Compound, Theory, Remark, Formation energy [eV/atom]
amorphous Si7Se7Sb9Te77, ML-r2SCAN+D3, a learned potential made the glass, 0.05
amorphous 45Ga2O3·43Y2O3·12Al2O3, ML-r²SCAN, a learned potential made the glass, -2.99
amorphous 81SiO2·19Sc2O3, ML-r²SCAN, a learned potential made the glass, -3.12
amorphous 61.1SiO2·29.2Ta2O5·9.7Y2O3, ML-r²SCAN, a learned potential made the glass, -3.04
amorphous Ta60Si34Ti6 oxynitride with 6% N, ML-r²SCAN, a learned potential made the glass, -2.79
amorphous Si41La40Sc19 oxide, ML-r²SCAN, a learned potential made the glass, -3.43
amorphous Ga10Ge8As19S63, ML-r2SCAN+D3, a learned potential made the glass, -0.25
amorphous 62.1SiO2·29La2O3·9Ta2O5, ML-r²SCAN, a learned potential made the glass, -3.30
amorphous Ga12Ge4Se12S72, ML-r2SCAN+D3, a learned potential made the glass, -0.14
amorphous Si28Sb17C13Te34Se8, ML-r2SCAN+D3, a learned potential made the glass, -0.11
amorphous Al3Ge11Se86, ML-r2SCAN+D3, a learned potential made the glass, -0.05
amorphous Al23Ga7Sb5Se65, ML-r2SCAN+D3, a learned potential made the glass, -0.64